Machine-learning estimates for known or invented materials (not simulated directly).

We ran ML-r²SCAN+rVV10 with HSE06 band edges on cubic Li2Te(110) on top of tetragonal PbTiO3(100) and found that its hole barrier from Li2Te into PbTiO3 is 1.92 eV. We ran ML-r²SCAN+rVV10 with HSE06 band edges on cubic MgAl2O4(110) on top of tetragonal AgAlSe2(110) and found that its hole barrier from MgAl2O4 into AgAlSe2 is -2.79 eV. We ran ML-r²SCAN+rVV10 with HSE06 band edges on cubic Bi12SiO20(100) on top of trigonal Te(10-10) and found that its hole barrier from Bi12SiO20 into Te is -1.86 eV. We ran ML-r²SCAN+rVV10 with HSE06 band edges on cubic PbSe(100) on top of tetragonal Ba3TiS5(001) and found that its hole barrier from PbSe into Ba3TiS5 is 0.50 eV. When monoclinic Sc2Si2O7(110) on top of orthorhombic RbO(001) is calculated with ML-r²SCAN+rVV10 with HSE06 band edges, the hole barrier from Sc2Si2O7 into RbO is -5.05 eV. We ran ML-r²SCAN+rVV10 with HSE06 band edges on cubic LiI(100) on top of cubic Dy2O3(110) (remark: 4f levels left out) and found that its hole barrier from LiI into Dy2O3 is 1.30 eV. We ran ML-r²SCAN+rVV10 with HSE06 band edges on tetragonal InGaSb2(100) [zincblende (110)] on top of rhombohedral ScCl3(0001) and found that its hole barrier from InGaSb2 into ScCl3 is 4.26 eV. We ran ML-r²SCAN+rVV10 with HSE06 band edges on cubic NaBr(100) on top of cubic YPtSb(100) and found that its hole barrier from NaBr into YPtSb is -4.56 eV.